Calculated results with some random noise added

formula	symmetry	system	theory	binding energy in the neutral charge state [eV]
monoclinic HfO2	P21/c	complex of substitutional magnesium on the hafnium sublattice and sulfur at an oxygen site	approximate HSE06	3.73